Within ML-DFT (r2SCAN), Pt2Sn3 in contact with GaP(001) is found to have an interfacial energy γ of 0.9 J m-2.
Ca3Au in contact with InGaP2(110) was studied in ML-DFT (r2SCAN), where its interfacial energy γ equals -1.4 J m-2.